Estimated by a model fitted to DFT

* Pt₂Ge(101̄0) on top of NbB(010): ML-estimated r2SCAN+rVV10 interface separation energy 4.66 J/m^2
* CuAu(001) on top of Cu(110): ML-estimated r2SCAN+rVV10 interface separation energy 3.69 J/m^2
* CaTi₂O₄(001) on top of BaZrO₃(110): ML-estimated r2SCAN+rVV10 (remark: this method failed a lab check: work of separation) interface separation energy 1.24 J/m^2
* NaI(100) on top of Zr₂N₂S(0001): ML-estimated r2SCAN+rVV10 interface separation energy 0.3 J/m^2
* ScPd₃(110) on top of Nb₃S₄(101̄0): ML-estimated r2SCAN+rVV10 interface separation energy 2.03 J/m^2
* Pm-3m BaNbO3(110) on Pnma ScAlO3(001): ML-estimated r2SCAN+rVV10 (remark: this method failed a lab check: work of separation) interface separation energy 1.87 J/m^2
* fcc Co(100) on top of Hf₃Si₂(111): ML-estimated r2SCAN+rVV10 interface separation energy 4.09 J/m^2
* ZrMo₂(110) on top of V₂AlC(0001): ML-estimated r2SCAN+rVV10 interface separation energy 4.54 J/m^2